{"formula": "NaErSe2", "sg": "Cm", "xc": "ML-r2SCAN", "ε∞": 5.50}
{"formula": "stannite Ag2ZnSiS4", "xc": "ML-r²SCAN, averaged at 300 K, over all directions", "average effective mass of holes [m₀]": 1.14}
{"formula": "monoclinic Mg8NiF2", "sg": "C2/m", "xc": "ML-r2SCAN", "intraband plasma frequency [eV]": 4.76}
{"formula": "GaAs/Zn0.75Mg0.25S0.375Se0.5625Te0.0625, coherently strained to (001)-oriented In0.25Al0.75As", "xc": "ML-HSE06 + SOC", "remark": "this method failed a lab check", "hole barrier from GaAs into Zn0.75Mg0.25S0.375Se0.5625Te0.0625 [eV]": 1.08}
{"formula": "amorphous As14Ga10Te76", "xc": "ML-r²SCAN+D3", "remark": "a learned potential made the glass", "form. energy [eV/atom]": 0.02}
{"formula": "monoclinic CuCF6·4H2O(111) surface", "sg": "P21/c", "case": "from the bulk band edges", "xc": "ML-r²SCAN+rVV10", "ionization energy [eV]": 6.99}
{"formula": "tetragonal AgBiOS(001) surface", "sg": "P4/nmm", "xc": "ML-r2SCAN", "surface energy [J/m2]": 0.54}
{"formula": "La2ZnZrO6", "sg": "Cmc21", "xc": "ML-HSE06", "estimated band gap Eg [eV]": 4.87}
{"formula": "amorphous Hf54Pb42Nb4 oxide", "xc": "ML-r²SCAN with HSE06's shift", "remark": "a learned potential made the glass; this method failed a lab check", "estimated Tauc gap [eV]": 3.37}
{"formula": "amorphous Ni82P12Al6", "xc": "ML-r2SCAN", "remark": "a learned potential made the glass; the modulus is about 15% above a fully relaxed glass's", "modulus of elasticity [GPa]": 121}
{"formula": "Ta3Sb/InGaAs2(001) interface", "xc": "ML-r2SCAN", "interface energy [J/m2]": 0.71}
{"formula": "Nb2Se3 on InGaAs2(110)", "xc": "ML-r²SCAN with HSE06 band edges", "remark": "this method failed a lab check", "Schottky barrier height for electrons [eV]": 0.06}
{"formula": "Zr6Ir23", "sg": "Fm-3m", "xc": "ML-r2SCAN", "remark": "without LO-TO splitting", "maximum zone-center phonon frequency (no LO-TO splitting) [1/cm]": 231}
{"formula": "amorphous S oxynitride with 11% N", "xc": "ML-r²SCAN+rVV10", "remark": "a learned potential made the glass", "energy of formation from the elements [eV/atom]": -1.53}
{"formula": "hexagonal TaRu2Pt8", "sg": "P-62m", "xc": "ML-r2SCAN", "estimated band gap Eg [eV]": 0.00}
{"formula": "SiS2(010)/CaO(100) heterojunction", "xc": "ML-r²SCAN+rVV10 with HSE06 band edges", "hole barrier from SiS2 into CaO [eV]": -1.74}